Estimated by a model fitted to DFT

formula & symmetry & case & theory & result \\
\hline
cubic GaAs & - & complex of a single Cl interstitial and Be occupying one Ga site at nearest-neighbour separation & surrogate HSE06 & binding energy of the -2 complex 0 eV \\
wurtzite GaN & P63mc & Be replacing a Ga atom paired with Ta on the Ga site & ML-predicted HSE06 & defect-pair binding energy for Be_Ga(-1) + Ta_Ga(+1) → Be_Ga–Ta_Ga(0) 0.66 eV \\